# Predictions of a model fitted to DFT (not calculations)

We ran ML-HSE06 on F substituting for S in cubic NbNa3S4 (space group P-43m) (remark: further charges may be stable) and found that its (+/0) charge transition level above the VBM is 2.4 eV.
When tetragonal Ir2CrTi3 (space group P4/mmm) is calculated with ML-r2SCAN, the plasma energy ħω_p is 3.6 eV.
When hafnium aluminum oxynitride glass (Hf0.67Al0.33O0.648N0.792) is calculated with ML-r²SCAN with HSE06's shift (remark: a learned potential made the glass; this method failed a lab check), the predicted Tauc optical gap is 3.4 eV.
We ran ML-r²SCAN with HSE06's shift on amorphous P38Te62 (remark: a learned potential made the glass; this method failed a lab check) and found that its predicted Tauc optical gap is 0.6 eV.